Surrogate-model predictions

| Formula | Functional | Interface separation energy [J m⁻²] |
|---|---|---|
| LaCu2(0001) (P6/mmm)/Nb3Pt(111) (Pm-3n) interface | surrogate r2SCAN+rVV10 | 4.1 |